Machine-learning estimates, not calculations

- orthorhombic Sr$_{2}$Nb$_{2}$O$_{7}$ (010)/cubic CsCl (110): ML-estimated r2SCAN+rVV10 work of separation per unit area 0.74 J/m2
- CuAu-I-type MnPt (110)/cubic ZrMo$_{2}$ (111): ML-estimated r2SCAN+rVV10 work of separation per unit area 4.43 J/m2
- B1 TbTe (100)/tetragonal MoB (001): ML-estimated r2SCAN+rVV10 work of separation per unit area 1.9 J/m2
- cubic AuZn (110)/hexagonal Mo$_{2}$GaC (0001): ML-estimated r2SCAN+rVV10 work of separation per unit area 3.77 J/m2